Estimates for ideal, clean interfaces

[ML-r²SCAN+rVV10] Nb5Si3(100) (I4/mcm)/HfO2(001) (P4_2/nmc) stack (remark: this method failed a lab check: work of separation): ideal work of separation (W_sep) = 2.07 J/m^2
[ML-r²SCAN+rVV10] Fe(100) (Im-3m)/CoSn(10-10) (P6/mmm) stack: ideal work of separation (W_sep) = 3 J/m^2
[ML-r²SCAN+rVV10] Mg2Si(110) (Fm-3m)/TmNiSb(110) (F-43m) stack: ideal work of separation (W_sep) = 2.14 J/m^2
[ML-r²SCAN+rVV10] Pbca ZnSb(010) on P4/nmm PrOI(001): ideal work of separation (W_sep) = 0.18 J/m^2
[ML-r²SCAN+rVV10] ScPtSb(100) (F-43m)/Cu2HgSiTe4(001) (I-42m) stack: ideal work of separation (W_sep) = 1.29 J/m^2
[ML-r²SCAN+rVV10] Pt(111)/NaF(110) (rock salt type) stack (remark: this method failed a lab check: a work of adhesion's change between two substrates): separation work = 0.58 J/m^2
[ML-r²SCAN+rVV10] Ca(001)/TiO2-ended SrTiO3(001) (cubic perovskite type) stack (remark: this method failed a lab check: a work of adhesion's change between two substrates): separation work = 2.65 J/m^2
[ML-r²SCAN+rVV10] MgTiO3(0001) (R-3)/AcCl3(10-10) (P6_3/m) stack: ideal work of separation (W_sep) = 0.45 J/m^2
[ML-r²SCAN+rVV10] LaYO3(110) (Pnma)/Ba2BiSbO6(0001) (R-3) stack: ideal work of separation (W_sep) = 1.82 J/m^2
[ML-r²SCAN+rVV10] NdPt2(100) (Fd-3m)/Tm(10-10) (P6_3/mmc) stack: ideal work of separation (W_sep) = 3.76 J/m^2
[ML-r²SCAN+rVV10] V6C5(0001) (P3_112)/La2O3(0001) (P-3m1) stack (remark: this method failed a lab check: work of separation): ideal work of separation (W_sep) = 1.76 J/m^2
[ML-r²SCAN+rVV10] Pb(100) (Fm-3m)/ZrW2(100) (Fd-3m) stack: ideal work of separation (W_sep) = 2.77 J/m^2
[ML-r²SCAN+rVV10] Zr(0001) (P6_3/mmc)/RbSmO2(10-14) (R-3m) stack (remark: this method failed a lab check: work of separation): ideal work of separation (W_sep) = 1.44 J/m^2
[ML-r²SCAN+rVV10] ScSi(111) (Cmcm)/Y3GaO6(110) (Cmc2_1) stack (remark: this method failed a lab check: work of separation): ideal work of separation (W_sep) = 1.12 J/m^2
[ML-r²SCAN+rVV10] V(110)/Ca-ended CaSnO3(010) (orthorhombic perovskite type) stack (remark: this method failed a lab check: a work of adhesion's change between two substrates): separation work = 1.82 J/m^2
[ML-r²SCAN+rVV10] C2/m Ni3Sn4(100) on Pmc21 AlInN2(110) [wurtzite (10-10)] (remark: this method failed a lab check: work of separation): ideal work of separation (W_sep) = 2.03 J/m^2